Estimates for ideal, clean interfaces

{"compound": "P6322 Ni3N(10-11) on Im-3m Na(110)", "method": "surrogate r2SCAN+rVV10", "work of separation per unit area [J/m^2]": 1.65}
{"compound": "C49 ZrSi₂(001) on orthorhombic V₆Si₅(110)", "method": "surrogate r2SCAN+rVV10", "work of separation per unit area [J/m^2]": 3.04}